# Surrogate-model predictions for known or invented materials

Compound; Method; Remark; Refractive index (633 nm)
amorphous SnO2-Ga2O3-ZnO (27.4 mol% Ga2O3 and 16.6 mol% ZnO, balance SnO2); ML-r2SCAN with HSE06's shift; "a learned potential made the glass; this method failed a lab check"; 2.006
amorphous In2O3/Al2O3-doped SnO2 (13.8 mol% In2O3 and 1.1 mol% Al2O3); ML-r2SCAN with HSE06's shift; "a learned potential made the glass; this method failed a lab check"; 2.088